According to ML-r2SCAN, against HSE06's band edges, Bi incorporated on the Sn sublattice in O4 Sn1 Zr1 [Cmmm] has a defect's deepest level, from the nearer band edge of 1.67 eV.
According to ML-r2SCAN, against HSE06's band edges, interstitial H in Li7BiSe2 [I4/mmm] has a defect's deepest level, from the nearer band edge of 0.484 eV.
According to ML-r2SCAN+rVV10, against HSE06's band edges, In incorporated on the Cd sublattice in ordered Mg0.4Cd0.6Se [I-4m2] has a defect's deepest level, from the nearer band edge of 0.322 eV.
According to ML-r2SCAN+rVV10, against HSE06's band edges, an interstitial Ni atom in Ag2 S1 Se2 Si1 [Cmc2_1] has a defect's deepest level, from the nearer band edge of 0.57 eV.